Approximate values from a learned model for materials that may not exist.

[ML-r2SCAN shifted to the HSE06 gap] NbLuSr2O6 (space group Fm-3m): static refractive index n(0) = 2.0